Crystal  Symmetry  Case  Method  Remark  Result
R3̄m YOF(0001)/Fd3̄m Ge(100) interface, fit 3  -  -  ML-r²SCAN+rVV10  this method failed a lab check  W_sep 0.3 J/m2
BaRhAl₄  Pmma  Al–Rh exchange defect, charge: 0  ML-DFT-r2SCAN  -  energy required to interchange two atoms on nearby lattice sites 1.8 eV